Every entry in this file is a machine-learned estimate of what the listed functional would return, not a calculated or measured result. Some random noise has been added.

The ML-predicted DFT-r2SCAN number for the work of adhesion (energy per area to part the interface into relaxed surfaces, leaving the impurity where the energy is lower) of a film of CuAu(101) on anti-CdI2-type Ta₂C(011̄1) with N at 1.9 atoms per nm² at the interface (remark: not checked against measurements) is 2.1 J/m².
If ML-predicted r2SCAN+rVV10 is used for the interface between La(001) and B-terminated aluminium diboride-type TiB₂(0001) containing B at 0.71 monolayer coverage (remark: this method has passed no lab check, and failed one on pairs that react), the resulting film-substrate work of separation (including relaxation, with the impurity remaining on the surface where it is more stable) is about 4.1 J/m².
For Ru(0001) on Si₃N₄(101̄0) (β-silicon nitride type) with 5.7 atoms of H per square nanometre between them (remark: this method failed its lab check), the ML-predicted r2SCAN+rVV10 relaxed separation work (lower of the values for leaving the impurity on the film or on the substrate) is 1.75 J/m².
Applied to the Ir(111)/HfO₂(111) (baddeleyite type) boundary decorated with Ti at an areal density of 8.2 nm^-2 (remark: not checked against measurements), ML-predicted DFT-r2SCAN gives the relaxed work of adhesion as 2.03 J/m².
The ML-predicted r2SCAN+rVV10 work of separation (relaxed separated slabs minus the joined interface, per unit area, with the impurity on its preferred side) for a film of Sn(100) on Co2Si-type Ni₂Si(210) with 6.4 atoms of H per square nanometre at the interface (remark: this method has passed no lab check, and failed one on pairs that react) is 0.9 J/m².
Here the relaxed film-substrate work of separation for Al(111)/C40-type TaSi₂(112̄1) with 5.2e14 N atoms per square centimetre between film and substrate (remark: this method has passed no lab check, and failed one on pairs that react) is given by ML-predicted r2SCAN+rVV10 as 2.1 J/m².
This section concerns Fe(110)/rock salt-type NaCl(110) with H at a coverage of 1/2 ML between film and substrate (remark: this method failed a lab check: a work of adhesion's change between two substrates), whose impurity-modified work of separation in ML-predicted r2SCAN+rVV10 is 0.6 J/m².
For a system consisting of Mo(110) deposited over 4.9 atoms/nm² of C on TiO2-terminated cubic perovskite-type SrTiO₃(001) (remark: not checked against measurements), the ML-predicted DFT-r2SCAN relaxed film-substrate work of separation is 1.2 J/m².
Evaluating the impurity-modified work of separation for RuAl(110) on B-terminated aluminium diboride-type ZrB₂(0001) with 1.2e15 atoms/cm² of S trapped beneath the film (remark: not checked against measurements) with ML-predicted DFT-r2SCAN gives about 0.32 J/m².
ML-predicted r2SCAN+rVV10 work of separation (relaxed separated slabs minus the joined interface, per unit area, with the impurity on its preferred side) for a film of In(101) on FeB-type TiSi(210) with H at 1.27 monolayer coverage at the interface (remark: this method has passed no lab check, and failed one on pairs that react): 0.8 J/m².
For the Ag(111)-on-TaN(101̄1) (ε-TaN type) interface carrying B at a coverage of 1.05 ML (remark: not checked against measurements), the relaxed work of separation at the ML-predicted DFT-r2SCAN level of theory is 0.7 J/m².
Next is Re(0001) deposited over F at 7.6 atoms per nm² on rock salt-type TiC(110) (remark: this method has passed no lab check, and failed one on pairs that react), where ML-predicted r2SCAN+rVV10 puts the work of separation after relaxation at 1.6 J/m².
The short answer is that the ML-predicted r2SCAN+rVV10 interfacial work of separation (both surfaces relaxed, impurity retained by the one that binds it more strongly) for the W(110)/anti-CdI2-type Ta₂C(011̄1) junction incorporating 4.6 atoms of Ti per square nanometre (remark: this method has passed no lab check, and failed one on pairs that react) is 3.6 J/m².
ML-predicted DFT-r2SCAN work of adhesion (energy per area to part the interface into relaxed surfaces, leaving the impurity where the energy is lower) for CuAu(101) on SiC(112̄0) (4H type) with 6.5e14 H atoms per square centimetre between them (remark: not checked against measurements): 0.87 J/m².
The entry for a film of TiN(001) on molybdenum disilicide-type MoSi₂(001) with O at a coverage of 0.40 ML at the interface (remark: this method has passed no lab check, and failed one on pairs that react) records the ML-predicted r2SCAN+rVV10 work of separation (relaxed, with the impurity staying on whichever surface gives the lower energy) as 3.3 J/m².
Method: ML-predicted DFT-r2SCAN; property: relaxed separation work; structure: the Ag(111)/Ta-terminated TaN(101̄2) (tungsten carbide type) boundary decorated with Mn at a dose of 3.5e14 cm^-2 (remark: not checked against measurements); value: 2.42 J/m².
ML-predicted DFT-r2SCAN puts the relaxed work of separation (cost per unit area of detaching the film, with the impurity on the more favourable face) for a layer of Cd(0001) on a substrate of β-YF3-type YF₃(010) with 0.45 ML of F sandwiched between them (remark: not checked against measurements) at 0.5 J/m².
